Q: What does ML-r2SCAN give for a film of W<sub>2</sub>B on F-terminated diamond (110)?
A: The energy per unit interface area is -1.59 J m-2.

Q: What does ML-r2SCAN give for a film of Er on ZnO (10-10)?
A: The energy per unit interface area is -7.10 J m-2.

Q: What does ML-r2SCAN give for a film of Y<sub>3</sub>Si<sub>5</sub> on GaN (000-1)?
A: The energy per unit interface area is 0.26 J m-2.

Q: What does ML-r2SCAN give for a film of NbGa<sub>3</sub> on ZnO (0001)?
A: The energy per unit interface area is -0.17 J m-2.

Task: estimate the ML-r2SCAN result for a film of LaPd<sub>3</sub> on AlN (000-1).
Answer: energy per unit interface area 1.65 J m-2

Q: What does ML-r2SCAN give for Cu on Ge(111)?
A: The energy per unit interface area is 0.91 J m-2.

Q: What does ML-r2SCAN give for a film of V<sub>3</sub>Sn on ZnTe (001)?
A: The energy per unit interface area is 1.04 J m-2.

Q: What does ML-r2SCAN give for a film of WC on InAlP<sub>2</sub> (110)?
A: The energy per unit interface area is 2.42 J m-2.

Task: estimate the ML-r2SCAN result for Gd3Si5 on F-terminated diamond(110).
Answer: energy per unit interface area -4.33 J m-2

Q: What does ML-r2SCAN give for a film of ZrGe<sub>2</sub> on InAlP<sub>2</sub> (001)?
A: The energy per unit interface area is -0.08 J m-2.

Q: What does ML-r2SCAN give for a film of ScB<sub>12</sub> on AlSb (110)?
A: The energy per unit interface area is 1.35 J m-2.

Q: What does ML-r2SCAN give for NiP on SiGe(001)?
A: The energy per unit interface area is 1.06 J m-2.